Machine-learning estimates, not calculations

Crystal & Space group & Case & Method & Remark & Thermodynamic charge transition level (+2/+1) from the valence band [eV] \\
\hline
zinc-blende ZnSe & F-43m & Ga_Se-Si_Se pair & ML-predicted HSE06 & shallow levels aren't counted & 0.09 \\